Calculated results with some random noise added

According to approximate r2SCAN meta-GGA, Ag interstitial migration in zinc blende ZnS (q = +1) has a ΔEm for 3D migration of 0.36 eV.